In₂ZrBr₂Cl₄ (C2/m) / ML-HSE06 / predicted VBM–CBM gap 3.29 eV
Mg₃Al₃In₃Se₄O₈ (Pnnm) / ML-HSE06+D3 / predicted VBM–CBM gap 2.42 eV